Surrogate-model predictions for known or invented materials (not simulated directly).

ML-r2SCAN+rVV10 run on monolayer SnO on CoSi2(111) finished: unrelaxed W_sep = 1.21 J m⁻²
ML-r2SCAN+rVV10 run on monolayer ZrSe2 on NbN(100) finished: unrelaxed W_sep = 1.42 J m⁻²
ML-r2SCAN+rVV10 run on RuO2 (110)/single-layer α-In2Se3 (octahedral In down) finished: unrelaxed W_sep = 0.48 J m⁻²
ML-r2SCAN+rVV10 run on HfSiS/single-layer MoSSe (Se side down) finished: unrelaxed W_sep = 0.30 J m⁻²
ML-r2SCAN+rVV10 run on monolayer GeS on As(0001) finished: unrelaxed W_sep = 0.32 J m⁻²
ML-r2SCAN+rVV10 run on monolayer WS2 on Mo(110) finished: unrelaxed W_sep = 1.61 J m⁻²
ML-r2SCAN+rVV10 run on VS2/single-layer MoTe2 finished: unrelaxed W_sep = 0.35 J m⁻²
ML-r2SCAN+rVV10 run on Tl (10-10)/single-layer Bi2Se3 finished: unrelaxed W_sep = 0.49 J m⁻²
ML-r2SCAN+rVV10 run on HfTe2/single-layer SnO finished: unrelaxed W_sep = 0.20 J m⁻²
ML-r2SCAN+rVV10 run on graphite/single-layer TiS3 finished: unrelaxed W_sep = 0.33 J m⁻²
ML-r2SCAN+rVV10 run on TiSe2/single-layer PtTe2 finished: unrelaxed W_sep = 0.30 J m⁻²
ML-r2SCAN+rVV10 run on Ca2N/single-layer MoSSe (S side down) finished: unrelaxed W_sep = 1.81 J m⁻²
ML-r2SCAN+rVV10 run on Td-WTe2/single-layer Bi2Te3 finished: unrelaxed W_sep = 0.25 J m⁻²
ML-r2SCAN+rVV10 run on WSi2 (110)/single-layer HfSe2 finished: unrelaxed W_sep = 0.77 J m⁻²
ML-r2SCAN+rVV10 run on TaN (110)/single-layer WSSe (Se side down) finished: unrelaxed W_sep = 1.15 J m⁻²
ML-r2SCAN+rVV10 run on Pd (100)/single-layer WSi2N4 finished: unrelaxed W_sep = 0.71 J m⁻²
ML-r2SCAN+rVV10 run on Y (10-10)/single-layer Bi2Te3 finished: unrelaxed W_sep = 4.31 J m⁻²
ML-r2SCAN+rVV10 run on ZrSiSe/single-layer MoTe2 finished: unrelaxed W_sep = 0.31 J m⁻²
ML-r2SCAN+rVV10 run on Rh (110)/single-layer ZrS2 finished: unrelaxed W_sep = 2.37 J m⁻²
ML-r2SCAN+rVV10 run on monolayer BiOI on Ni(100) finished: unrelaxed W_sep = 0.87 J m⁻²
ML-r2SCAN+rVV10 run on RuAl (110)/single-layer h-BN finished: unrelaxed W_sep = 0.40 J m⁻²
ML-r2SCAN+rVV10 run on CoSi2 (111)/single-layer WSi2N4 finished: unrelaxed W_sep = 0.34 J m⁻²
ML-r2SCAN+rVV10 run on Ca2N/single-layer BiOBr finished: unrelaxed W_sep = 1.56 J m⁻²
ML-r2SCAN+rVV10 run on monolayer PtTe2 on VSe2 finished: unrelaxed W_sep = 0.32 J m⁻²